{"formula": "interface of In₀.₆₂₅Al₀.₃₇₅As₀.₉₃₇₅P₀.₀₆₂₅ with Ga₀.₃₁₂₅Al₀.₆₈₇₅P, pseudomorphic on Ge(110)", "xc": "ML-HSE06 + SOC", "remark": "this method failed a lab check", "hole barrier from the first layer into the second [eV]": 0.78}